Q: What does ML-HSE06 give for a Br atom occupying an O lattice site in Li₇TaO₆ (space group R3) (remark: further charges may be stable)?
A: The E(+1/0) - E_VBM is 5.21 eV.

Q: What does ML-DD-RSH-CAM give for a Se-on-Ga antisite in HgGa₂Se₃ (space group P2₁/m) (remark: further charges may be stable)?
A: The E(+1/0) - E_VBM is 0.69 eV.

Q: What does ML-HSE06 give for a Se-site vacancy in Ca₅SnSe₆ (space group C2/m) (remark: further charges may be stable)?
A: The E(+1/0) - E_VBM is 1.69 eV.

Task: estimate the ML-r2SCAN with HSE06 band edges result for an As atom occupying a Ge lattice site in Ca₂GeO₄ (space group Pnma) (remark: further charges may be stable).
Answer: E(+1/0) - E_VBM 3.97 eV